Throughout this document, values are a machine-learned model's estimates of what the named functional would produce, not calculations or measurements. Some random noise has been added.

At the ML-predicted HSE06 level, the incremental interstitial binding energy for the defect in germanium made by adding an interstitial Cu atom to the vacancy-dopant cluster In2V (remark: all defects neutral) is 2.24 eV.
The ML-predicted HSE06 result for the pair binding energy (energy of the isolated neutral defects minus that of the neutral pair) of the first-neighbour pair formed by one Cu atom in an interstitial position and a substitutional Sr atom in Si (Fd-3m) is 2.2 eV.
At the ML-predicted HSE06 level, the sequential binding energy (energy with which the preformed neutral cluster holds one further neutral interstitial) for a single O interstitial added to a single As2V defect in Ge (Fd-3m) is about 1.46 eV.
When O occupying one Si site in the first coordination shell of substitutional P on the Ge site in SiGe, ordered as zinc blende (the real alloy is random) (remark: all defects neutral) is treated with ML-predicted HSE06, the defect-pair binding energy is 1.3 eV.
